Output of a DFT surrogate for possibly hypothetical materials (not calculations):

Nb2H31C27Cl3O7 (P-1) was studied in ML-r²SCAN + spin-orbit coupling, where its conduction-band spin splitting equals 0.0 meV.
Within ML-r²SCAN + spin-orbit coupling, Sc2SrSe4 (Pnma) is found to have a conduction-band spin splitting of 0.0 meV.
Within ML-r²SCAN + spin-orbit coupling, Na2FrCsTe2 (P4mm) is found to have a conduction-band spin splitting of 0.0 meV.
PbTlRbK2Cl6 (P3m1) was studied in ML-r²SCAN + spin-orbit coupling, where its conduction-band spin splitting equals 114.7 meV.
Mg4N2O (Cmc21) was studied in ML-r²SCAN + spin-orbit coupling, where its conduction-band spin splitting equals 0.0 meV.
C12H11Cl2HgGe3O2 (P-1) was studied in ML-r²SCAN + spin-orbit coupling, where its conduction-band spin splitting equals 0.0 meV.
Within ML-r²SCAN + spin-orbit coupling, Hg3PI2Br (Pm) is found to have a conduction-band spin splitting of 2.6 meV.
Within ML-r²SCAN + spin-orbit coupling, MgRa2BaSi2O8 (P-3m1) is found to have a conduction-band spin splitting of 0.0 meV.
C8H11Cl2NPtTe (P-1) was studied in ML-r²SCAN + spin-orbit coupling, where its conduction-band spin splitting equals 0.0 meV.
Within ML-r²SCAN + spin-orbit coupling, C15H14S2O4 (P-1) is found to have a conduction-band spin splitting of 0.0 meV.
NaTl3Fe2Cl8 (P-3m1) was studied in ML-r²SCAN + spin-orbit coupling, where its conduction-band spin splitting equals 0.0 meV.
Within ML-r²SCAN + spin-orbit coupling, Sr3NCl3 (C2/m) is found to have a conduction-band spin splitting of 0.0 meV.
Y2CeLi2Se6 (C2/m) was studied in ML-r²SCAN + spin-orbit coupling, where its conduction-band spin splitting equals 0.0 meV.
Within ML-r²SCAN + spin-orbit coupling, Ac5Si3N9 (Cmce) is found to have a conduction-band spin splitting of 0.0 meV.
Within ML-r²SCAN + spin-orbit coupling, Ag3Cs2Cl5 (C2/m) is found to have a conduction-band spin splitting of 0.0 meV.
Zn3SiN3H (C2/c) was studied in ML-r²SCAN + spin-orbit coupling, where its conduction-band spin splitting equals 0.0 meV.